Machine-learning estimates, not calculations

## film of RbLaO2(10-14) on Mg2Si(110)
ML-r²SCAN+rVV10 results
interface separation energy: 0.8 J m-2

## film of A15 W(100) on ZrH2(101)
ML-r²SCAN+rVV10 results
interface separation energy: 3.6 J m-2

## film of K3OI(110) on Ca2Al2O5(010)
ML-r²SCAN+rVV10 results
interface separation energy: 0.4 J m-2

## AlN(11−20) with an Au(111) overlayer
ML-r²SCAN+rVV10 results
remark: this method failed its lab check
work of interfacial separation per unit area: 1.3 J m-2

## film of YCu5(11-21) on RbTbSe2(0001)
ML-r²SCAN+rVV10 results
remark: this method failed a lab check: work of separation
interface separation energy: 0.5 J m-2

## film of Pd4S(001) on Cu(110)
ML-r²SCAN+rVV10 results
interface separation energy: 3.6 J m-2

## film of Mn2Au(001) on TaAs(101)
ML-r²SCAN+rVV10 results
interface separation energy: 3.3 J m-2

## film of SnTe(100) on BaSnO3(110)
ML-r²SCAN+rVV10 results
interface separation energy: 0.9 J m-2

## film of ScB12(111) on ZrW2(111)
ML-r²SCAN+rVV10 results
interface separation energy: 7.5 J m-2

## P4/mbm V3B2(201) on Pm-3m ScPd3(110)
ML-r²SCAN+rVV10 results
interface separation energy: 4.1 J m-2

## film of rhombohedral Al2O3(0001) on MnTe(10-12)
ML-r²SCAN+rVV10 results
interface separation energy: 0.9 J m-2

## film of Mo3Si(100) on hexagonal Co(10-10)
ML-r²SCAN+rVV10 results
interface separation energy: 4 J m-2